compound  symmetry  case  functional  remark  result
a-Al2O3 with a largely disordered Cu3Zr metal gate  -  -  ML-r²SCAN  a learned potential made the glass; this method failed a lab check  effective workfunction Φ_eff 3.80 eV
I4/m Nb5Te4(110) on F-43m ZrCoBi(110)  -  -  ML-r2SCAN+rVV10  this method failed a lab check  ideal work of separation (W_sep) 1.36 J/m^2
Mg2HgCdSe4  I-42m  Al_Mg center, growth conditions most conducive to defect formation  ML-r2SCAN+rVV10 with HSE06 band edges  further charges may be stable  defect formation enthalpy with the Fermi energy at midgap -0.26 eV
(100) AuAg2Ga surface  Pnma  -  ML-r²SCAN  -  E_vac − EF 4.41 eV
interface between Fe2P and 4H-SiC(0001)  -  -  ML-r2SCAN with HSE06 band edges  this method failed a lab check  electron injection barrier 1.08 eV
amorphous Zr57Ge43 oxynitride with 5% N  -  -  ML-r²SCAN  a learned potential made the glass  static dielectric constant 15.9
MoOsP  P-62m  -  ML-LDA  -  modulus of rigidity (G) 146 GPa
amorphous Bi15Se76Te9  -  -  ML-r2SCAN+rVV10  a learned potential made the glass  formation energy per atom (E_form) -0.01 eV per atom
IrSn3S  P4/nmm  -  ML-r2SCAN+rVV10  -  enthalpy of formation -0.28 eV per atom
KTa0.5Nb0.5O3/PbHfO3 heterostructure, (001) orientation, at the in-plane lattice constant of SrTiO3  -  -  an ML model of a dielectric-dependent hybrid + SOC  this method failed a lab check  valence band offset Ev(KTa0.5Nb0.5O3) − Ev(PbHfO3) -0.96 eV
WO2  P63/mmc  Ta on W's site  ML-HSE06  further charges may be stable  (0/-1) thermodynamic transition level above the valence band edge 0.34 eV
Pt2Zn5Al  P4/mmm  -  ML-r²SCAN  -  enthalpy of formation -0.45 eV per atom
monoclinic HfTe3(001)/monoclinic SrSiO3(10-1) contact  -  -  ML-r2SCAN+rVV10 with HSE06 band edges  this method failed a lab check  electron injection barrier 2.97 eV
amorphous tantalum lead oxide (Ta0.68Pb0.32O2.02)  -  -  ML-r²SCAN  a learned potential made the glass  static dielectric constant 20.7
BaMoO4 (barium molybdate(VI))  I41/a  H_i center  an ML model of the study of a defect (r2SCAN, against HSE06's band edges)  further charges may be stable  ΔHf of the defect at EF = E_VBM + Eg/2 in its most favorable growth limit 0.72 eV
Al0.5625Ga0.4375As/In0.9375Al0.0625Sb0.875P0.125 heterostructure, (001) orientation, at the in-plane lattice constant of InAs  -  -  ML-HSE06 + SOC  this method failed a lab check  valence band offset Ev(Al0.5625Ga0.4375As) − Ev(In0.9375Al0.0625Sb0.875P0.125) -0.69 eV
Ba24TiSi7O40  I-4m2  -  ML-r²SCAN  -  average lattice thermal conductivity κL at 300 K without isotope scattering (Boltzmann transport equation, r2SCAN) 0.80 W/(m K)
amorphous In17Ge18Te24Se41  -  -  ML-r2SCAN with HSE06's shift  a learned potential made the glass; this method failed a lab check  predicted Tauc gap 0.97 eV
film of Ir(111) on B-type pentoxide-type Ta2O5(110)  -  -  ML-r2SCAN+rVV10 with HSE06 band edges  -  electron injection barrier 2.27 eV
RaZnRe14N4  P-62c  -  ML-r²SCAN  -  enthalpy of formation -0.17 eV per atom
Al0.125Ga0.875As/In0.625Ga0.375P on GaAs(001)  -  -  ML-HSE06 + SOC  this method failed a lab check  valence band offset Ev(Al0.125Ga0.875As) − Ev(In0.625Ga0.375P) 0.35 eV
amorphous Ge51Sb18Mo17Zn14 oxide  -  -  ML-r2SCAN with HSE06's shift  a learned potential made the glass; this method failed a lab check  predicted Tauc gap 4.08 eV
amorphous Se97Ta3 oxynitride with 27% N  -  -  ML-HSE06  a learned potential made the glass  predicted Eg (with band tails) 3.24 eV
amorphous tantalum hafnium boron oxide (Ta0.57Hf0.35B0.08O2.245)  -  -  ML-r2SCAN+rVV10  a learned potential made the glass  Young modulus 103 GPa
Cu2CdSnSe2S2  C2  V_S⁰ center, in the sulfur-rich limit  ML-r²SCAN  -  E_form 1.80 eV
Mg28ScAgSeS  Pm  -  ML-r²SCAN  -  predicted bandgap energy 0.00 eV
cubic Co2MnSi(110)/rhombohedral Ga7Te10(01-12) interface  -  -  ML-r2SCAN+rVV10  this method failed a lab check  ideal work of separation (W_sep) 1.66 J/m^2
(100) sodalite-type Mg4P6N12S surface  -  from the bulk band edges  ML-r²SCAN  -  ionization potential (IP) 6.39 eV
K2Lu9Si3B12C3  P1  -  ML-r²SCAN  -  compression modulus 86 GPa
a-ZrON (37.4 at.% Zr, 38.2 at.% O and 24.4 at.% N)  -  -  ML-r2SCAN+rVV10  a learned potential made the glass  mass per unit volume 5.59 g/cm^3
a-HfSiON (29 at.% Hf, 5.5 at.% Si, 58.3 at.% O and 7.2 at.% N)  -  -  ML-r2SCAN with HSE06's shift  a learned potential made the glass; this method failed a lab check  predicted Tauc gap 4.52 eV
(100) MnCo3Al4 surface  P4/mmm  -  ML-r²SCAN  -  specific surface energy 2.37 J/m^2